Task: estimate the ML-r²SCAN result for a (100)-oriented surface of Zr6BC2N [Fm-3m, cubic].
Answer: E_ads of CO (r2SCAN) -3.88 eV

Task: estimate the ML-HSE result for amorphous Si61Dy24Al15 oxide (remark: a learned potential made the glass).
Answer: predicted E_g (with band tails) 5.74 eV

Task: estimate the ML-HSE06 + SOC result for the GaAs0.8125Sb0.1875/In0.25Al0.75P0.8125Sb0.1875 heterojunction on a (001) GaAs substrate (remark: this method failed a lab check).
Answer: E_c(In0.25Al0.75P0.8125Sb0.1875) - E_c(GaAs0.8125Sb0.1875) 0.01 eV

Q: What does ML-r²SCAN give for Ir6Ge [P21/m]?
A: The ρ(300 K) is 38.8 μΩ cm.

Q: What does an ML model of the study of a defect (r2SCAN, against HSE06's band edges) give for interstitial H in Ga2Ca2O5 [Pnma, orthorhombic] (remark: further charges may be stable)?
A: The defect formation enthalpy at mid-gap E_F under the growth conditions most favourable to the defect is 0.66 eV.

Task: estimate the ML-r2SCAN+rVV10 result for paired Ca-on-Te and Te-on-Ca antisites in CaTe (calcium monotelluride) [Fm-3m, cubic] (charge: 0).
Answer: energy cost of swapping two nearby atoms 10.00 eV

Q: What does ML-HSE give for GaP2O6F [Pbcn, orthorhombic]?
A: The predicted band gap is 6.99 eV.

Q: What does ML-GGA-PBEsol give for a (11-2)-oriented surface of Pd2CrVSi2 [P2_1/m, monoclinic]?
A: The E_vac − E_F is 4.78 eV.